Estimated by a model fitted to DFT

## Rh(111) on a cubic La(100) substrate
surrogate r2SCAN+rVV10 results
work of separation: 4.1 J/m²

## V<sub>6</sub>Si<sub>5</sub>(011) on an AgInSe<sub>2</sub>(101) substrate
surrogate r2SCAN+rVV10 results
remark: this method failed a lab check: work of separation
work of separation: 1.8 J/m²